# Learned estimates of DFT results (not simulated directly)

We ran ML-r2SCAN+rVV10 on 1L PtS2 supported on PdTe2 and found that its unrelaxed work of separation W_sep is 0.27 J/m2.
We ran ML-r2SCAN+rVV10 on monolayer HfSe2 on Nb(100) and found that its unrelaxed work of separation W_sep is 2.30 J/m2.
We ran ML-r2SCAN+rVV10 on 1L ZrNCl supported on PdTe2 and found that its unrelaxed work of separation W_sep is 0.20 J/m2.
When 1L PdSe2 supported on Al(110) is calculated with ML-r2SCAN+rVV10, the unrelaxed work of separation W_sep is 1.99 J/m2.
When 1L WSSe (Se side down) supported on Cu3Au(111) is calculated with ML-r2SCAN+rVV10, the unrelaxed work of separation W_sep is 0.65 J/m2.
When 1L PdS2 supported on ZrC(100) is calculated with ML-r2SCAN+rVV10, the unrelaxed work of separation W_sep is 0.81 J/m2.
We ran ML-r2SCAN+rVV10 on 1L α-In2Se3 (octahedral In down) supported on RuO2(110) and found that its unrelaxed work of separation W_sep is 0.48 J/m2.
When 1L HfS2 supported on Hf(0001) is calculated with ML-r2SCAN+rVV10, the unrelaxed work of separation W_sep is 2.71 J/m2.
When 1L α-In2Se3 (tetrahedral In down) supported on Ga(010) is calculated with ML-r2SCAN+rVV10, the unrelaxed work of separation W_sep is 0.47 J/m2.
When 1L BiOBr supported on 1T-TaSe2 is calculated with ML-r2SCAN+rVV10, the unrelaxed work of separation W_sep is 0.23 J/m2.
When 1L WSe2 supported on Ni(111) is calculated with ML-r2SCAN+rVV10, the unrelaxed work of separation W_sep is 1.07 J/m2.
When monolayer SnSe on Sn(101) is calculated with ML-r2SCAN+rVV10, the unrelaxed work of separation W_sep is 0.54 J/m2.
We ran ML-r2SCAN+rVV10 on 1L MoSe2 supported on Ti2CCl2 and found that its unrelaxed work of separation W_sep is 0.29 J/m2.
When 1L MoSe2 supported on Mo(110) is calculated with ML-r2SCAN+rVV10, the unrelaxed work of separation W_sep is 1.56 J/m2.
We ran ML-r2SCAN+rVV10 on 1L phosphorene supported on Al(110) and found that its unrelaxed work of separation W_sep is 0.93 J/m2.
We ran ML-r2SCAN+rVV10 on 1L SnO supported on HfTe2 and found that its unrelaxed work of separation W_sep is 0.20 J/m2.
When monolayer GeS on Ru(11-20) is calculated with ML-r2SCAN+rVV10, the unrelaxed work of separation W_sep is 4.92 J/m2.
When 1L BiOBr supported on Ir(110) is calculated with ML-r2SCAN+rVV10, the unrelaxed work of separation W_sep is 0.76 J/m2.
We ran ML-r2SCAN+rVV10 on 1L ZrNCl supported on NiSi2(111) and found that its unrelaxed work of separation W_sep is 0.27 J/m2.
When monolayer PtSe2 on Zn(10-10) is calculated with ML-r2SCAN+rVV10, the unrelaxed work of separation W_sep is 0.50 J/m2.
When 1L TiS3 supported on Pt(110) is calculated with ML-r2SCAN+rVV10, the unrelaxed work of separation W_sep is 2.06 J/m2.
When 1L PdS2 supported on Ag(110) is calculated with ML-r2SCAN+rVV10, the unrelaxed work of separation W_sep is 0.81 J/m2.
We ran ML-r2SCAN+rVV10 on 1L phosphorene supported on Ru(10-11) and found that its unrelaxed work of separation W_sep is 4.95 J/m2.
When monolayer WS2 on Ru(0001) is calculated with ML-r2SCAN+rVV10, the unrelaxed work of separation W_sep is 1.48 J/m2.